Output of a DFT surrogate for materials that may not exist (not calculations).

* orthorhombic NbAgLi₂S₄ in Pmn2₁, point defect Nb_{S}: ML-HSE06 (remark: further charges may be stable) (0/1−) charge transition level below the CBM 0.64 eV